Properties predicted by machine learning for known or invented materials (not first-principles results)

- KSr2AcS4 (space group P2/m): ML-r²SCAN+rVV10 shifted to the HSE06 gap direct absorption at 589 nm 0 per μm
- C12Li13NO6 (space group P-1): ML-r²SCAN+rVV10 shifted to the HSE06 gap direct absorption at 589 nm 0 per μm
- Ba2ThZrO6 (space group P21/c): ML-r²SCAN shifted to the HSE06 gap direct absorption at 589 nm 0 per μm
- Rb6ZnO4 (space group P6_3mc): ML-r²SCAN shifted to the HSE06 gap direct absorption at 589 nm 0 per μm
- Sr4TeSe2S (space group Imma): ML-r²SCAN+rVV10 shifted to the HSE06 gap direct absorption at 589 nm 0 per μm
- BaTaO2N (space group P4/mmm): ML-r²SCAN shifted to the HSE06 gap direct absorption at 589 nm 9 per μm
- Y4TiO4Se4 (space group C2/m): ML-r²SCAN shifted to the HSE06 gap direct absorption at 589 nm 10 per μm
- Bi2CaO4 (space group Cmcm): ML-r²SCAN shifted to the HSE06 gap direct absorption at 589 nm 0 per μm
- Sr6RhSb2I3 (space group Cm): ML-r²SCAN+rVV10 shifted to the HSE06 gap direct absorption at 589 nm 14 per μm
- V3TeICl6 (space group Cm): ML-r²SCAN+U+rVV10 shifted to the HSE06 gap direct absorption at 589 nm 4 per μm
- BiScMo2O8 (space group C2/c): ML-r²SCAN shifted to the HSE06 gap direct absorption at 589 nm 8 per μm
- Cr5O2F8 (space group Pm): ML-r²SCAN+U shifted to the HSE06 gap direct absorption at 589 nm 0 per μm